Properties predicted by machine learning for materials that may not exist (not first-principles results):

We ran ML-DD-RSH-CAM on Br on the S site (Br_S) in gadolinium sesquisulfide (Ia-3) (remark: further charges may be stable) and found that its transition level ε(0/+) measured from the VBM is 3.47 eV. When Te on the Sb site (Te_Sb) in lithium orthoantimonate (P2/c) is calculated with ML-DD-RSH-CAM (remark: further charges may be stable), the transition level ε(0/+) measured from the VBM is 5.25 eV. When C on the Sb site (C_Sb) in tantalum ruthenium antimonide (TaRuSb) (F-43m) is calculated with ML-r2SCAN with HSE06 band edges (remark: further charges may be stable), the transition level ε(0/+) measured from the VBM is 0.41 eV. We ran ML-HSE06 on S on the Cd site (S_Cd) in cadmium beryllium sulfide (Cd4BeS5) (I-4) (remark: further charges may be stable) and found that its transition level ε(0/+) measured from the VBM is 0.75 eV.